amorphous Ba0.51Si0.27Al0.18Zr0.04O1.4 by ML-r2SCAN with HSE06's shift (remark: a learned potential made the glass; this method failed a lab check) → predicted optical band gap (Tauc) 5.40 eV
tetragonal Ag3 Al1 Ga2 Se6 [I-4] by ML-r²SCAN (remark: without LO-TO splitting) → highest Γ-point phonon frequency 342 1/cm